Machine-learning estimates, not calculations

We ran ML-predicted HSE06 on the Li–Zr complex (LiGa–ZrGa) in wurtzite GaN (space group P63mc, #186) and found that its binding energy (positive if they attract) (Li_Ga(-1) + Zr_Ga(+1) → Li_Ga–Zr_Ga(0)) is 0.74 eV.

We ran ML-estimated HSE06 on the W–vacancy complex (WC–VC) in cubic diamond (C) (remark: shallow levels aren't counted) and found that its transition level above valence band (-1/-2) is 4.57 eV.

When the F–Fe complex (FO–FeTi) in anatase TiO2 is calculated with ML-HSE06, the binding energy (positive if they attract) (F_O(+1) + Fe_Ti(0) → F_O–Fe_Ti(+1)) is 0.1 eV.

When the Zn–Mn complex (Zn_Ga–Mn_i) in cubic GaAs is calculated with ML-predicted HSE06, the binding energy (positive if they attract) (Zn_Ga(-1) + Mn_i(0) → Zn_Ga–Mn_i(-1)) is 0.17 eV.

When the F–Si complex (FCa–SiF) in cubic CaF2 (space group Fm-3m, #225) is calculated with surrogate HSE06, the binding energy (positive if they attract) (F_Ca(-1) + Si_F(+1) → F_Ca–Si_F(0)) is 5.45 eV.

We ran ML-predicted HSE06 on Hf on La's site next to Hf on La's site in hexagonal La2O3 (space group P-3m1) and found that its binding energy (positive if they attract) (Hf_La(-1) + Hf_La(0) → Hf_La–Hf_La(-1)) is 0.45 eV.

When migration of the Sc interstitial in cubic ZnS (space group F-43m, #216) (zinc-blende, +3 charge state) is calculated with ML-predicted HSE06, the migration barrier is 1.47 eV.

We ran ML-predicted HSE06 on the B–Ga complex (BSi–GaSi) in Si-I (remark: shallow levels aren't counted) and found that its transition level below conduction band (-1/-2) is 0.7 eV.

When Sb migration by the interstitial mechanism in Ga2O3 (space group C2/m) (β-phase, charge +1) is calculated with surrogate HSE06, the migration barrier is 0.55 eV.

When the C–Zr complex (CB–ZrB) in c-BN is calculated with surrogate HSE06 (remark: shallow levels aren't counted), the transition level above valence band (+1/0) is 4.02 eV.

When the K–Zn complex (KAl–ZnAl) in wurtzite AlN (space group P63mc, #186) is calculated with estimated HSE06, the binding energy (positive if they attract) (K_Al(-2) + Zn_Al(-1) → K_Al–Zn_Al(-3)) is -0.92 eV.

When the Si–F complex (Si_O–F_i) in monoclinic ZrO2 (space group P21/c, #14) is calculated with ML-HSE06, the binding energy (positive if they attract) (between neutral defects) is 3.31 eV.

We ran ML-estimated HSE06 on the Be–Sc complex (BeAl–ScAl) in α-Al2O3 and found that its binding energy (positive if they attract) (Be_Al(-1) + Sc_Al(0) → Be_Al–Sc_Al(-1)) is 0.2 eV.

When Sb migration by the interstitial mechanism in BAs (space group F-43m) (zinc-blende, charge +1) is calculated with ML-predicted r2SCAN, the migration barrier is 1.82 eV.

We ran ML-estimated r2SCAN on migration of the Ag interstitial in monoclinic HfZrO4 (space group Pc, #7) (ordered ferroelectric, neutral) and found that its migration barrier is 1.16 eV.

We ran ML-estimated HSE06 on Cl on S's site next to Te on S's site in 2H-WS2 (space group P63/mmc) and found that its binding energy (positive if they attract) (Fermi level at the valence band's top) is 0.02 eV.